This document contains no calculations or measurements, only machine-learned estimates of what each named method would give. Some random noise has been added.

Applied to a single W interstitial at the interface of Si(001) with an overlayer of NiSb (remark: an idealized interface), ML-estimated r²SCAN gives the segregation energy (final minus initial energy as the dopant leaves the semiconductor interior for the best interface site) as -2.8 eV.
Property: segregation energy per dopant atom; system: B occupying one Si site at the interface of Ir (fcc) on Si(111) (remark: an idealized interface); ML-estimated r²SCAN value: about -0.2 eV.
With the ML-estimated r²SCAN functional, the bulk-to-interface segregation energy for one Li atom in an interstitial position at the plane of contact between LaGe and Si(111) (remark: an idealized interface) works out to -0.2 eV.
For a complex of interstitial Cu and a Sb substitutional (Cu(i)–Sb(Ge)) in germanium, ML-estimated HSE06 gives the binding energy of the complex (neutral pair from neutral constituents, positive means attraction) as about 0.2 eV.
In the case of a dopant-vacancy complex of composition GaZnV in diamond cubic Si, the vacancy-dopant cluster binding energy (amount by which the neutral cluster lies below all its isolated neutral parts) from ML-estimated HSE06 is 3.14 eV.
Within the ML-estimated HSE06 approximation, the E_bind (> 0 is attractive) for neutral defects for the B-Cl pair (B_i–Cl_i) in Ge takes the value about 1.29 eV.
Checked the ML-estimated HSE06 binding energy (neutral pair relative to its separate neutral parts, positive if bound) for a complex of B at a site normally held by Mo and Be substituting for Mo at nearest-neighbour separation in 1L MoS$_2$ and got about 1.6 eV.
For Be on C's site next to Ge on C's site in C (Fd-3m), ML-estimated HSE06 gives the binding energy (positive if they attract) (between neutral defects) as about 2.20 eV.
ML-estimated HSE06 | a Cr–Na defect pair (Cr$_{\mathrm{B}}$–Na$_{\mathrm{i}}$) in boron nitride (F-43m, cubic) | binding energy (neutral defects, positive = bound) | 1.44 eV
The short answer is that the ML-estimated r²SCAN impurity-modified work of separation for the Fe(110)-on-HfC(001) interface carrying Cl impurities at 2.7e14 cm⁻² (remark: not checked against measurements) is 1.64 J/m^2.
For the Tl(0001)-on-PtCoO$_2$(11$\bar{2}$0) interface carrying 1.12 ML of Ti (remark: not checked against measurements), the relaxed separation work expected from ML-estimated r²SCAN is 1.4 J/m^2.
According to ML-estimated HSE06, the pairing energy (energy cost of separating the pair) for neutral defects for a bromine-for-sulfur substitution neighboring a titanium-for-molybdenum substitution in 2H-MoS$_{2}$ (P6$_{3}$/mmc, hexagonal) equals about 1.5 eV.
With ML-estimated r²SCAN, the interfacial segregation energy for one Pd atom in an interstitial position in the interfacial region of CuSe$_2$/Ge(111) (remark: an idealized interface) is -1.3 eV.
For a system consisting of a complex of niobium at an interstitial site and a germanium atom occupying a calcium lattice site in cubic calcium fluoride, the ML-estimated HSE06 Eb (neutral defects, positive if bound) is 1.67 eV.
The ML-estimated HSE06 number for the binding energy (positive if they attract) (between neutral defects) of the complex formed by vanadium substituting for Zn and Si substituting for Zn in cubic ZnTe is 1.2 eV.
We report the ML-estimated r²SCAN interfacial work of separation (both surfaces relaxed, impurity retained by the one that binds it more strongly) for an interface holding a sheet density of 4.5e14 F atoms per cm² between Rh(111) and TiSi(110) (remark: not checked against measurements) as 3.0 J/m^2.
